crystal, functional, remark, result
single-layer PtSe₂ on a V(100) electrode, ML-r2SCAN+rVV10 with HSE06 band edges, this method failed a lab check, Schottky barrier Φn 1.8 eV
AlAs₁₋ₓPₓ (x = 0.5)–Al₀.₀₆₂₅Ga₀.₉₃₇₅P₀.₈₇₅Sb₀.₁₂₅ heterointerface (substrate: GaAs(001)), ML-HSE06+SOC, this method failed a lab check, CBO (Al₀.₀₆₂₅Ga₀.₉₃₇₅P₀.₈₇₅Sb₀.₁₂₅ relative to AlAs₀.₅P₀.₅) 0.3 eV